ML-r2SCAN shifted to the HSE06 gap predicts that rhombohedral CaCd(CO3)2 in R-3, rhombohedral has a birefringence at long wavelengths of 0.171. ML-DFT-r2SCAN predicts that tetragonal Sr3B2N4 in P4/mmm, tetragonal has a zero point energy of 80 meV/atom.